Estimated by a model fitted to DFT

Formula  System  Method  Remark  Result
monoclinic HfO2  nearest-neighbor pair of strontium at a hafnium site and a Ni_Hf substitution  surrogate HSE06  shallow levels aren't counted  -1/-2 level, VBM-referenced 1.51 eV
4H-SiC  palladium in place of one silicon atom beside cobalt replacing a silicon atom  surrogate HSE06  -  complex binding energy with E_F at the valence band's top 0.07 eV